## a-SiO2/a-HfO2 heterostructure with a ternary oxide interlayer of 75 cation% Sc and 25 cation% B
ML-r2SCAN results
remark: a learned potential made the glass; this method failed a lab check; the HfO2 is largely crystalline
ΔVt: -0.127 V

## amorphous SiO2/HfO2 with an oxide layer of 75% Sm and 25% Gd
ML-r2SCAN results
remark: a learned potential made the glass; this method failed a lab check; the HfO2 is largely crystalline
ΔVt: -0.490 V

## a-SiO2/VO_x/a-HfO2 (3.6×10¹⁴ V atoms/cm² in the interlayer)
ML-r2SCAN results
remark: a learned potential made the glass; this method failed a lab check; the HfO2 is largely crystalline
ΔVt: -0.233 V

## a-SiO2/a-HfO2 heterostructure with a ternary oxide interlayer of 75 cation% U and 25 cation% Sc
ML-r2SCAN results
remark: a learned potential made the glass; this method failed a lab check; the HfO2 is largely crystalline
ΔVt: -0.176 V

## a-SiO2/a-HfO2 heterostructure with a ternary oxide interlayer of 75 cation% Th and 25 cation% Pr
ML-r2SCAN results
remark: a learned potential made the glass; this method failed a lab check; the HfO2 is largely crystalline
ΔVt: -0.441 V

## a-SiO2/a-HfO2 heterostructure with a ternary oxide interlayer of 75 cation% Ge and 25 cation% Ag
ML-r2SCAN results
remark: a learned potential made the glass; this method failed a lab check; the HfO2 is largely crystalline
ΔVt: -0.489 V

## a-SiO2/a-HfO2 heterostructure with a ternary oxide interlayer of 75 cation% U and 25 cation% Ca
ML-r2SCAN results
remark: a learned potential made the glass; this method failed a lab check; the HfO2 is largely crystalline
ΔVt: -0.289 V

## amorphous SiO2/HfO2 with an oxide layer of 75% V and 25% Ho
ML-r2SCAN results
remark: a learned potential made the glass; this method failed a lab check; the HfO2 is largely crystalline
ΔVt: -0.195 V

## a-SiO2/a-HfO2 heterostructure with a ternary oxide interlayer of 75 cation% Li and 25 cation% Ba
ML-r2SCAN results
remark: a learned potential made the glass; this method failed a lab check; the HfO2 is largely crystalline
ΔVt: -1.066 V

## a-SiO2/a-HfO2 heterostructure with a ternary oxide interlayer of 75 cation% Ga and 25 cation% P
ML-r2SCAN results
remark: a learned potential made the glass; this method failed a lab check; the HfO2 is largely crystalline
ΔVt: -0.002 V

## amorphous SiO2/HfO2 with an oxide layer of 50% Be and 50% Ra
ML-r2SCAN results
remark: a learned potential made the glass; this method failed a lab check; the HfO2 is largely crystalline
ΔVt: -0.669 V

## a-SiO2/a-HfO2 heterostructure with a ternary oxide interlayer of 75 cation% Lu and 25 cation% Mg
ML-r2SCAN results
remark: a learned potential made the glass; this method failed a lab check; the HfO2 is largely crystalline
ΔVt: -0.264 V

## a-SiO2/a-HfO2 heterostructure with a ternary oxide interlayer of 75 cation% Tl and 25 cation% Ga
ML-r2SCAN results
remark: a learned potential made the glass; this method failed a lab check; the HfO2 is largely crystalline
ΔVt: -1.036 V

## amorphous SiO2/HfO2 with an oxide layer of 75% Yb and 25% Hg
ML-r2SCAN results
remark: a learned potential made the glass; this method failed a lab check; the HfO2 is largely crystalline
ΔVt: -0.550 V

## a-SiO2/a-HfO2 heterostructure with a ternary oxide interlayer of 50 cation% Ra and 50 cation% Zr
ML-r2SCAN results
remark: a learned potential made the glass; this method failed a lab check; the HfO2 is largely crystalline
ΔVt: -0.739 V

## a-SiO2/a-HfO2 heterostructure with a ternary oxide interlayer of 75 cation% La and 25 cation% Sc
ML-r2SCAN results
remark: a learned potential made the glass; this method failed a lab check; the HfO2 is largely crystalline
ΔVt: -0.540 V

## a-SiO2/a-HfO2 heterostructure with a ternary oxide interlayer of 50 cation% In and 50 cation% Sn
ML-r2SCAN results
remark: a learned potential made the glass; this method failed a lab check; the HfO2 is largely crystalline
ΔVt: -0.083 V

## amorphous SiO2/HfO2 with an oxide layer of 50% Li and 50% Mg
ML-r2SCAN results
remark: a learned potential made the glass; this method failed a lab check; the HfO2 is largely crystalline
ΔVt: -0.658 V

## amorphous SiO2/HfO2 with an oxide layer of 75% Dy and 25% Nd
ML-r2SCAN results
remark: a learned potential made the glass; this method failed a lab check; the HfO2 is largely crystalline
ΔVt: -0.440 V

## a-SiO2/a-HfO2 heterostructure with a ternary oxide interlayer of 50 cation% Ta and 50 cation% Zr
ML-r2SCAN results
remark: a learned potential made the glass; this method failed a lab check; the HfO2 is largely crystalline
ΔVt: -0.116 V

## amorphous SiO2/HfO2 with an oxide layer of Tb, at 10.9×10¹⁴ cations/cm²
ML-r2SCAN results
remark: a learned potential made the glass; this method failed a lab check; the HfO2 is largely crystalline
ΔVt: -0.410 V

## a-SiO2/a-HfO2 heterostructure with a ternary oxide interlayer of 50 cation% Pb and 50 cation% V
ML-r2SCAN results
remark: a learned potential made the glass; this method failed a lab check; the HfO2 is largely crystalline
ΔVt: -0.565 V

## a-SiO2/a-HfO2 heterostructure with a ternary oxide interlayer of 75 cation% Th and 25 cation% B
ML-r2SCAN results
remark: a learned potential made the glass; this method failed a lab check; the HfO2 is largely crystalline
ΔVt: -0.379 V

## a-SiO2/a-HfO2 heterostructure with a ternary oxide interlayer of 50 cation% Nd and 50 cation% Sc
ML-r2SCAN results
remark: a learned potential made the glass; this method failed a lab check; the HfO2 is largely crystalline
ΔVt: -0.381 V

## a-SiO2/a-HfO2 heterostructure with a ternary oxide interlayer of 75 cation% Tl and 25 cation% Zr
ML-r2SCAN results
remark: a learned potential made the glass; this method failed a lab check; the HfO2 is largely crystalline
ΔVt: -0.977 V

## a-SiO2/a-HfO2 heterostructure with a ternary oxide interlayer of 50 cation% Ca and 50 cation% W
ML-r2SCAN results
remark: a learned potential made the glass; this method failed a lab check; the HfO2 is largely crystalline
ΔVt: -0.493 V

## a-SiO2/a-HfO2 heterostructure with a ternary oxide interlayer of 50 cation% V and 50 cation% Sm
ML-r2SCAN results
remark: a learned potential made the glass; this method failed a lab check; the HfO2 is largely crystalline
ΔVt: -0.287 V

## amorphous SiO2/HfO2 with an oxide layer of 75% C and 25% In
ML-r2SCAN results
remark: a learned potential made the glass; this method failed a lab check; the HfO2 is largely crystalline
ΔVt: -0.441 V

## a-SiO2/a-HfO2 heterostructure with a ternary oxide interlayer of 50 cation% Eu and 50 cation% Rb
ML-r2SCAN results
remark: a learned potential made the glass; this method failed a lab check; the HfO2 is largely crystalline
ΔVt: -1.302 V

## a-SiO2/a-HfO2 heterostructure with a ternary oxide interlayer of 75 cation% Th and 25 cation% Y
ML-r2SCAN results
remark: a learned potential made the glass; this method failed a lab check; the HfO2 is largely crystalline
ΔVt: -0.381 V

## amorphous SiO2/HfO2 with an oxide layer of 50% Po and 50% Ta
ML-r2SCAN results
remark: a learned potential made the glass; this method failed a lab check; the HfO2 is largely crystalline
ΔVt: -0.803 V

## a-SiO2/a-HfO2 heterostructure with a ternary oxide interlayer of 75 cation% Sr and 25 cation% Dy
ML-r2SCAN results
remark: a learned potential made the glass; this method failed a lab check; the HfO2 is largely crystalline
ΔVt: -1.004 V